Machine-learning estimates for real and hypothetical materials.

ML-r2SCAN run on TiZr2GeO8 [I-4, No. 82] finished: electronic permittivity by r2SCAN = 5.05
ML-r²SCAN+U and HSE06 run on RhAlO3 [R-3, No. 148] finished: electronic permittivity = 5.15
ML-r2SCAN run on U2Y3O10 [C2/m, No. 12] finished: electronic permittivity by r2SCAN = 5.82
ML-r2SCAN run on BaAl2O4 [P21/c] finished: electronic permittivity by r2SCAN = 2.91
ML-r2SCAN run on ZrC2O6 [Amm2, No. 38] finished: electronic permittivity by r2SCAN = 3.00
ML-r2SCAN run on CaB2O6 [Immm] finished: electronic permittivity by r2SCAN = 2.70
ML-HSE06 run on CdC2S2O6F6 [R-3, No. 148] finished: electronic permittivity = 2.13
ML-r2SCAN run on VThO4Cl [C2/m, No. 12] finished: electronic permittivity = 3.99
ML-HSE06 run on TiC2O6 [C2/c] finished: electronic permittivity = 3.49
ML-r²SCAN0 run on Dy4Sr3O9 [P2/m, No. 10] finished: electronic permittivity = 3.41
ML-r2SCAN run on Th(SeO4)(OH)2 [Pnma] finished: electronic permittivity = 3.03
ML-r²SCAN+U and HSE06 run on Cr3Y2LaO9 [Pnma, No. 62] finished: electronic permittivity = 4.77
ML-r2SCAN run on HgAsP [P41212, No. 92] finished: electronic permittivity by r2SCAN = 14.8
ML-HSE06 run on Be2Si2AsP3 [C2, No. 5] finished: electronic permittivity = 8.6
ML-r2SCAN run on Ca3Al3N5 [R3m] finished: electronic permittivity = 4.81
ML-r2SCAN run on Pb3S2I2 [C2/m, No. 12] finished: electronic permittivity by r2SCAN = 7.55
ML-r²SCAN+U and HSE06 run on Pt3NiCaO8 [R-3m, No. 166] finished: electronic permittivity = 4.72
ML-r2SCAN run on Li8Nb2O9 [P-1] finished: electronic permittivity = 3.64
ML-r2SCAN run on FeNa2AsSeS3 [P1, No. 1] finished: electronic permittivity by r2SCAN = 6.27
ML-PBEsol+U run on Y2Sc2O7 [Fd-3m] finished: electronic permittivity = 5.45
ML-HSE06, on the structure from r²SCAN+rVV10 run on C16H12FNO3 [P-1] finished: electronic permittivity in HSE06 = 2.98
ML-HSE06 run on CoSF [P2/m, No. 10] finished: electronic permittivity = 5.57
ML-r2SCAN run on Ca7H12Cl2 [P-6, No. 174] finished: electronic permittivity = 3.84
ML-r2SCAN run on ScAcGe2O7 [Pnnm, No. 58] finished: electronic permittivity = 3.46